ML-r2SCAN predicts that a dilute solid solution of scandium in Fe (P63/mmc) has an enthalpy of dissolution of the solute from its elemental form of 0.39 eV.
ML-r2SCAN gives the terbium nickel phosphide TbNi2P2 (I4/mmm) a shear modulus G of 94 GPa.
ML-r²SCAN+rVV10 with HSE06 band edges predicts that aluminum(110)/1L-BiOCl (remark: this method failed a lab check) has an Ec − EF at the interface of -0.41 eV.
ML-r²SCAN+U+rVV10 gives the lead manganese indium bromide PbMnInBr5 (C2/c) an effective hole mass of 1.94 m₀.
ML-r2SCAN predicts that RbHf6(CN2)2F21 (P-1) has a me* of 16.2 m₀.
an ML model of the study of a defect (r²SCAN+rVV10, against HSE06's band edges) predicts that a Li_i center in ordered Mg0.75Cd0.25S (P-43m) (remark: further charges may be stable) has a mid-gap defect formation energy in the most favourable chemical-potential limit of -0.10 eV.
ML-rev-vdW-DF2 gives the cesium rhenium oxide Cs4Re2O9 (P21) a ΔHf of -1.91 eV per atom.
ML-r²SCAN0 predicts that Sr6ScAl(TlO3)6 (R-3) has a static dielectric constant of 19.4.